Estimates, from a fitted model

# ML-estimated bandgap [eV]; ML-estimated highest Γ-point phonon frequency [cm⁻¹]; ML-estimated mean atomic volume [Å³]
Sc0.95H0.05Cl3 = 5.17, 510, 26.3
CsP2H5O6F4 = 7.79, 2700, 13.01
Cs4MgI6 = 4.97, 170, 47.6
VAs0.9N0.1O4 = 2.00, 1100, 12.52
BaSr(AuO3)F = 2.44, 650, 16.67
Rb2Ni4P4O15 (space group C2/c, monoclinic) = 4.30, 1200, 12.69
Ca0.6Ba0.4Lu2O4 = 5.26, 670, 14.12
CuGa0.32Al0.68O2 (space group Pna21) = 2.07, 830, 11.35
RbAg2Cl3 = 3.93, 200, 26.8
CsK9FeSb3S14 = 1.96, 400, 29.6
TiAg1.8H0.2O3 = 2.53, 1000, 12.54
Be0.1Cd0.9O = 2.61, 630, 13.44
CaYSi4N7 = 4.83, 1000, 11.29
CsLi0.17W1.83O6 = 3.43, 1000, 15.68
Rb3Ca3Al10In3P16 = 1.78, 460, 23.0
Pb0.4Ca0.3Sr0.3Mo0.75S0.25O4 = 3.42, 1100, 14.05